Estimated by a model fitted to DFT

Compound, Case, Method, Binding energy in the neutral charge state [eV]
m-HfO2, Ca on Hf's site next to interstitial N, estimated HSE06, 3.77